Estimated by a model fitted to DFT

| compound | method | remark | result |
|---|---|---|---|
| Ag3PS4 (100)/BaZrN2 (001) | ML-r2SCAN+rVV10 | - | work of interfacial separation 1.12 J/m2 |
| hexagonal La (0001)/Cu6Sn5 (100) | ML-r2SCAN+rVV10 | - | work of interfacial separation 2.33 J/m2 |
| NbRu (101)/Ir (100) | ML-r2SCAN+rVV10 | - | work of interfacial separation 5.95 J/m2 |
| I4/mmm VNi3(112) on P63/mmc Zr(0001) | ML-r2SCAN+rVV10 | - | work of interfacial separation 4.67 J/m2 |
| TiSi2 (021) (Cmcm)/CaCN2 (01-12) | ML-r2SCAN+rVV10 | this method failed a lab check: work of separation | work of interfacial separation 0.68 J/m2 |
| Pbca HfO2(010) on Cmcm CsCuO(100) | ML-r2SCAN+rVV10 | - | work of interfacial separation 1.29 J/m2 |
| monoclinic HfZrO4 (001) [ferroelectric hafnia (100)]/NdBO3 (101) | ML-r2SCAN+rVV10 | - | work of interfacial separation 1.65 J/m2 |
| Rh (111)/LuRh2 (110) | ML-r2SCAN+rVV10 | - | work of interfacial separation 4.21 J/m2 |
| WC (11-20)/ZnSnF6 (01-12) | ML-r2SCAN+rVV10 | this method failed a lab check: work of separation | work of interfacial separation 1.33 J/m2 |
| Pm-3m Cu3Au(100) on Pnma SrH2(100) | ML-r2SCAN+rVV10 | this method failed a lab check: work of separation | work of interfacial separation 1.64 J/m2 |
| TlI (001)/BeO (10-10) | ML-r2SCAN+rVV10 | - | work of interfacial separation 0.46 J/m2 |
| ScPt3 (100)/AlInAs2 (100) [zincblende (110)] | ML-r2SCAN+rVV10 | this method failed a lab check: work of separation | work of interfacial separation 2.83 J/m2 |
| Ho (0001)/Na (110) | ML-r2SCAN+rVV10 | - | work of interfacial separation 1.04 J/m2 |
| Zr (0001)/RbLuSe2 (0001) | ML-r2SCAN+rVV10 | this method failed a lab check: work of separation | work of interfacial separation 0.36 J/m2 |
| SrNb4O6 (001)/In (110) | ML-r2SCAN+rVV10 | - | work of interfacial separation 0.88 J/m2 |
| P6/mmm ScB2(0001) on Fm-3m SrSe(100) | ML-r2SCAN+rVV10 | this method failed a lab check: work of separation | work of interfacial separation 0.93 J/m2 |
| fluorite-structured CoSi2 (111)–Co (0001) interface | ML-r2SCAN+rVV10 | this method has passed no lab check, and failed one on pairs that react | work of separation (WoS) 3.85 J/m2 |
| Zr2Ni (110)/PbTe (110) | ML-r2SCAN+rVV10 | this method failed a lab check: work of separation | work of interfacial separation 2.07 J/m2 |
| Dy (0001)/SrTl (111) | ML-r2SCAN+rVV10 | - | work of interfacial separation 1.73 J/m2 |
| V3B2 (201)/CaO (100) | ML-r2SCAN+rVV10 | this method failed a lab check: work of separation | work of interfacial separation 1.23 J/m2 |
| RbTmO2 (0001)/CaPtF6 (01-12) | ML-r2SCAN+rVV10 | - | work of interfacial separation 0.92 J/m2 |
| PdCu3 (100)/Al (110) | ML-r2SCAN+rVV10 | - | work of interfacial separation 3.39 J/m2 |
| MoSi2 (110)/rhombohedral InSe (0001) | ML-r2SCAN+rVV10 | this method failed a lab check: work of separation | work of interfacial separation 0.63 J/m2 |
| Fm-3m Ni(111) on F-43m ScNiBi(110) | ML-r2SCAN+rVV10 | this method failed a lab check: work of separation | work of interfacial separation 2.99 J/m2 |